Formula & Space group & Functional & Daylight through a 10 nm film [%] \\
\hline
LaCuRhCo$_2$ & P4/nmm, no. 129 & ML-r2SCAN & 21.4 \\